All values below are estimates from a machine-learned model of what the named method would give, not calculations or measurements. Some random noise has been added.

Here the segregation energy (final minus initial energy as the dopant leaves the semiconductor interior for the best interface site) for a single Ru interstitial at an interface site in the CuAl2/Ge(110) stack (remark: an idealized interface) is given by ML-predicted r2SCAN as about -4.1 eV.
The table lists the ML-predicted HSE06 neutral-interstitial binding energy for the Au interstitial held at a monovacancy with three Ge substituted in its first shell in silicon as about 5.0 eV.
We report the ML-predicted HSE06 pair binding energy for Y on the Ga sublattice paired with Al at a site normally held by Ga at nearest-neighbour distance in GaN (P63mc) (remark: all defects neutral) as 1.2 eV.
The short answer is that the ML-predicted HSE06 binding energy (energy released when two neutral defects form a neutral pair) for the first-neighbour pair formed by N substituting for As and a single Hf interstitial in AlAs (F-43m) is about 0.8 eV.
For Sc at an interstitial site adjacent to interstitial O in Si2N2O (Cmc21) (remark: all defects neutral), we find the ML-predicted HSE06 defect-defect binding energy to be 5.14 eV.
Within the ML-predicted r2SCAN approximation, the segregation energy (final minus initial energy as the dopant leaves the semiconductor interior for the best interface site) for an interstitial W atom at the interface between ZrGe2 and Ge(110) (remark: an idealized interface) takes the value about -2.59 eV.
In the case of an interstitial Ru atom in the interfacial region of amorphous Lu2O3/Ge(001) (remark: an idealized interface; a learned potential made the glass), the interfacial segregation energy (energy at the preferred interface site, taking the semiconductor interior as zero) from ML-predicted r2SCAN is -0.11 eV.
ML-predicted HSE06 defect binding energy (pair and separate parts all uncharged, positive means bound) for anatase TiO2 with one O atom in an interstitial position sitting right next to substitutional Bi on the O site: about 3.2 eV.
Checked the ML-predicted r2SCAN work of separation after relaxation for Ni2Si(100) (Co2Si structure) coated with Ba(110), with 7.7 Cl atoms per square nanometre at the boundary (remark: not checked against measurements) and got about 1.4 J/m².
Within ML-predicted HSE06, the pair binding strength (energy by which the neutral pair lies below its separate neutral constituents) for a single Mo interstitial and Ba on the Y sublattice in adjacent positions in the Y2O3 lattice comes to about 4.2 eV.
We consider substitutional B on the Zn site and the B_i defect on neighbouring sites in zinc-blende ZnSe (remark: all defects neutral), for which the ML-predicted HSE06 binding energy is about 2.69 eV.
